According to ML-r²SCAN+U, Al3O4 in Fmm2, No. 42 has a mh* of 2.20 m₀.
According to ML-r²SCAN+U, CaMnB2O5 in Pbca, No. 61 has a mh* of 13.3 m₀.
At the ML-r²SCAN+rVV10 level, C13H9Cd2IN4 in P21/m, No. 11 shows a mh* of 2.78 m₀.
At the ML-r²SCAN level, Sc2Al4C3O3 in P-6m2, No. 187 shows a mh* of 0.65 m₀.
At the ML-r²SCAN+rVV10 level, Cs2AsS5 in P-1, No. 2 shows a mh* of 3.18 m₀.
According to ML-r²SCAN, Sr3Ga2O6 in P2/c, No. 13 has a mh* of 4.1 m₀.
At the ML-r²SCAN+rVV10 level, BeYInSe3 in Cmcm, No. 63 shows a mh* of 0.59 m₀.
At the ML-r²SCAN+rVV10 level, Cs3AuBr2Cl6 in Cm, No. 8 shows a mh* of 3.6 m₀.
At the ML-r²SCAN level, green phase BaSm2CuO5 shows a mh* of 17.0 m₀.
According to ML-r²SCAN+U, CaMnWO6 in P-31c has a mh* of 5.8 m₀.
According to ML-r²SCAN+U, Zr11VO24 in Pmm2, No. 25 has a mh* of 21.2 m₀.
According to ML-r²SCAN+rVV10, ScH2Br3 in P63/mmc, No. 194 has a mh* of 1.52 m₀.
At the ML-r²SCAN level, Li5(PO4)Te in Pm, No. 6 shows a mh* of 1.78 m₀.
According to ML-r²SCAN, ZnAu2F12 in C2/c, No. 15 has a mh* of 8.2 m₀.
At the ML-r²SCAN+rVV10 level, Ra2TeSe in R3m, No. 160 shows a mh* of 1.25 m₀.
At the ML-r²SCAN level, Y12SnHf4Se28 in P1, No. 1 shows a mh* of 1.48 m₀.
At the ML-r²SCAN+U level, Rb2KMg2F7 in Imm2, No. 44 shows a mh* of 10.3 m₀.
At the ML-r²SCAN+rVV10 level, CsRbMoSe4 in Cm, No. 8 shows a mh* of 1.16 m₀.
According to ML-r²SCAN, Al21Cr2GaO36 in I-4 has a mh* of 23.4 m₀.
According to ML-r²SCAN, Zr2FePtAs2 in Pm, No. 6 has a mh* of 1.36 m₀.
At the ML-r²SCAN+U level, RbLuNiO3 in Cmcm shows a mh* of 3.3 m₀.
At the ML-r²SCAN+rVV10 level, H8Ru4Pt2XeBr6 in P-1, No. 2 shows a mh* of 5.0 m₀.
At the ML-r²SCAN level, Ba3CaPb2O6 in Pmmn, No. 59 shows a mh* of 1.14 m₀.
According to ML-r²SCAN, silver hexafluorogermanate (Ag2GeF6) in P6322, No. 182 has a mh* of 14.3 m₀.
At the ML-r²SCAN+rVV10 level, Ge2Ta2O7 in Cmc21, No. 36 shows a mh* of 2.29 m₀.
According to ML-r²SCAN, NaHSnO3 in P212121, No. 19 has a mh* of 9.9 m₀.
According to ML-r²SCAN+rVV10, Sn2SBr2 in R-3m, No. 166 has a mh* of 0.45 m₀.
At the ML-r²SCAN+rVV10 level, PHF4 in P-1 shows a mh* of 8.3 m₀.
According to ML-r²SCAN, In2S5 in P21/c, No. 14 has a mh* of 1.83 m₀.
According to ML-r²SCAN, KTlSO4 in P21/m, No. 11 has a mh* of 3.3 m₀.
According to ML-r²SCAN+rVV10, MnP2S8 in P-1, No. 2 has a mh* of 1.94 m₀.
At the ML-r²SCAN+rVV10 level, Ca5As4 in Cmce, No. 64 shows a mh* of 0.59 m₀.